| formula | symmetry | functional | electron effective mass [m₀] |
|---|---|---|---|
| F<sub>5</sub>KNaY | C2/c, monoclinic | ML-r²SCAN | 0.62 |
| C<sub>14</sub>H<sub>10</sub>Cl<sub>3</sub>SO<sub>4</sub> | C2, monoclinic | ML-r²SCAN+rVV10 | 8.3 |